# Learned estimates of DFT results for real and hypothetical materials (not simulated directly)

At the ML-r2SCAN meta-GGA level, Ti4GeAsN2 (P-6m2) shows an interband ε2 (0.5 eV) of 52.
At the ML-r2SCAN+rVV10 level, YRh2B2 (Fddd) shows an interband ε2 (0.5 eV) of 45.2.
At the ML-r2SCAN+rVV10 level, PtNbSe5 (Cmcm) shows an interband ε2 (0.5 eV) of 19.5.
According to ML-r2SCAN meta-GGA, Zr3CoIr2Cu2Al (Amm2) has an interband ε2 (0.5 eV) of 84.
At the ML-r2SCAN meta-GGA level, Lu2MnSn2 (Pnnm) shows an interband ε2 (0.5 eV) of 40.7.
At the ML-r2SCAN meta-GGA level, Sc4PtSn8 (Pmm2) shows an interband ε2 (0.5 eV) of 75.
At the ML-r2SCAN+U level, MnTeO2 (R-3m) shows an interband ε2 (0.5 eV) of 31.0.
At the ML-r2SCAN meta-GGA level, Cd3Mn3PdZn2 (P-62m) shows an interband ε2 (0.5 eV) of 81.
At the ML-r2SCAN meta-GGA level, Pd8Ge2Ir (C2/m) shows an interband ε2 (0.5 eV) of 101.
At the ML-r2SCAN meta-GGA level, YRhAg2 (I4/mmm) shows an interband ε2 (0.5 eV) of 17.5.
At the ML-r2SCAN meta-GGA level, TaMoW6 (P4/mmm) shows an interband ε2 (0.5 eV) of 30.2.
According to ML-r2SCAN meta-GGA, Gd4PTeSe2 (P2/m) has an interband ε2 (0.5 eV) of 40.1.
According to ML-r2SCAN meta-GGA, TaGeRuCo (F-43m) has an interband ε2 (0.5 eV) of 4.6.
According to ML-r2SCAN+rVV10, Zn9Ga3Bi4P2 (R3m) has an interband ε2 (0.5 eV) of 27.8.
According to ML-r2SCAN+rVV10, Hf3Mg2S (P-3m1) has an interband ε2 (0.5 eV) of 40.6.
According to ML-r2SCAN meta-GGA, Ba2Au3Zn4Sn (P-4m2) has an interband ε2 (0.5 eV) of 66.